Predictions of a model fitted to DFT for materials that may not exist

Crystal & Method & Mean linear thermal expansion at 300 K [ppm/K] \\
\hline
Co2Si-type dinickel germanide & ML-r2SCAN meta-GGA & 13.7 \\